Formula; Space group; Case; Functional; Remark; Result
amorphous SiO2/HfO2 with an oxide layer of 50% C and 50% Mg; -; -; ML-r²SCAN; "a learned potential made the glass; this method failed a lab check; the HfO2 is largely crystalline"; ΔVth -0.433 V
Sr2NbBiO6; I4/m; -; ML-HSE; -; electronic dielectric constant 4.85
AsTeSe glass (atomic ratio As:Te:Se = 55:6:39); -; -; ML-r2SCAN+D3; a learned potential made the glass; ΔE_form 0.04 eV per atom
Ba3In3Ge2TaO14; P3; interstitial H; an ML model of the study of a defect (r2SCAN, against HSE06's band edges); further charges may be stable; mid-gap defect formation energy in the most favourable chemical-potential limit -0.02 eV
Rb2AgVTe4; No. 70; (001) facet, from the bulk band edges; ML-HSE; -; E_vac − E_VBM 4.54 eV
CsInH4; I41/a; -; ML-HSE; -; estimated band gap 5.13 eV
interface of β-Al1.25In0.5Ga0.25O3 with β-Al0.75In0.5Ga0.75O3, (010) orientation, at the in-plane lattice constant of β-Ga2O3; -; -; an ML model of a dielectric-dependent hybrid+SOC; this method failed a lab check; barrier height for holes going from β-Al1.25In0.5Ga0.25O3 to β-Al0.75In0.5Ga0.75O3 -0.18 eV
film of cubic NdN(100) on cubic BaO(100); -; -; ML-r2SCAN+rVV10; this method failed a lab check; work per unit area to separate the interface into two free surfaces 0.71 J/m2
K3Na3Al2H12; No. 62; -; ML-r²SCAN; -; effective mass of electrons 0.68 mₑ
Sr3Nb2O8; No. 166; (11-20) facet; an ML model of the study of adsorption in HSE06 (starting from r2SCAN's structures); -; E_ads(H) from HSE06 0.93 eV
tetragonal TiAl3(001) deposited on rhombohedral B(10-11); -; -; ML-r2SCAN+rVV10 with HSE06 band edges; this method failed a lab check; Schottky barrier Φn 1.29 eV
ZrCuGa2; P4/mmm; neutral Cu vacancy, Cu-rich; ML-r²SCAN; -; E_f 0.96 eV
a-Be0.9Ba0.1O0.86N0.1 in contact with GaN; -; -; ML-r2SCAN with hybrid band edges; "a learned potential made the glass; this method failed a lab check"; conduction band offset (CBO, Be0.9Ba0.1O0.86N0.1 relative to GaN) 2.47 eV
amorphous SiO2/HfO2 with a mixed-oxide dipole layer (75% Ba, 25% Na); -; -; ML-r²SCAN; "a learned potential made the glass; this method failed a lab check; the HfO2 is largely crystalline"; ΔVth -1.452 V
RuAsO4; No. 109; (100) facet; ML-r²SCAN; -; r²SCAN ΔE_ads(F) 0.02 eV
La2SnO2Se3; No. 62; -; ML-r2SCAN+D4; -; compression modulus 62 GPa
CdTe2; Pa-3; (210) surface; ML-r²SCAN; -; surface energy σ 0.27 J/m2
Fd-3m PrMg2(100) on Pnma SrSnO3(101), fit 2; -; -; ML-r2SCAN+rVV10 with HSE06 band edges; "this method failed a lab check; 4f levels left out"; Schottky barrier Φn -0.45 eV
Co14Cu; No. 136; -; ML-r²SCAN; -; modulus of elasticity in shear 78 GPa
V(110) on Li2O(111) (antifluorite structure); -; -; ML-r2SCAN+rVV10 with HSE06 band edges; -; Schottky barrier Φn 3.84 eV
Si19.2Al9Y8O63.8 glass; -; -; ML-r²SCAN; a learned potential made the glass; estimated band gap (tail states included) 4.65 eV
Ti2Ni3Ge; No. 63; -; ML-r²SCAN; -; modulus of elasticity in shear 79 GPa
Cs2SiTe2S; C2/m; Sr on Cs's site; ML-r2SCAN+rVV10 with HSE06 band edges; further charges may be stable; acceptor level (0/-1) above Ev 2.39 eV
Si23.5Al10.5Y2.2O59.3N4.5 glass; -; -; ML-HSE; a learned potential made the glass; estimated band gap (tail states included) 5.16 eV